Surrogate-model predictions

VN(100)/Nb3Au(100) interface by estimated r2SCAN+rVV10 => interface separation energy 2.75 J m⁻²
R-3m MgAl2Se4(0001) on R-3m YOF(0001) by estimated r2SCAN+rVV10 => interface separation energy 0.35 J m⁻²
PtTe2(0001)/Ba3Nb2O8(0001) interface by estimated r2SCAN+rVV10 (remark: this method failed a lab check: work of separation) => interface separation energy 0.3 J m⁻²
TiSi(001)/Te3SeO8(001) interface by estimated r2SCAN+rVV10 (remark: this method failed a lab check: work of separation) => interface separation energy 1.08 J m⁻²
PtAl(110)/Au(100) interface by estimated r2SCAN+rVV10 => interface separation energy 2.73 J m⁻²
hexagonal NbN(10-10)/Ta4N5(100) interface by estimated r2SCAN+rVV10 => interface separation energy 2.16 J m⁻²
Ta(110)/AgYTe2(101) interface by estimated r2SCAN+rVV10 (remark: this method failed a lab check: work of separation) => interface separation energy 2.04 J m⁻²
Fm-3m ScAs(100) on Fm-3m Al(100) by estimated r2SCAN+rVV10 => interface separation energy 1.27 J m⁻²
Ni(110)/CuAu(101) interface by estimated r2SCAN+rVV10 => interface separation energy 3.35 J m⁻²
F-43m ErNiSb(110) on P42/mnm NiF2(100) by estimated r2SCAN+rVV10 => interface separation energy 1.19 J m⁻²
ZrTe2(0001)/NbTe4(100) interface by estimated r2SCAN+rVV10 => interface separation energy 0.29 J m⁻²
Sr(111) on CaWO4(112) (scheelite structure) by estimated r2SCAN+rVV10 (remark: this method failed a lab check: a work of adhesion's change between two substrates) => work of interfacial separation per unit area 0.91 J m⁻²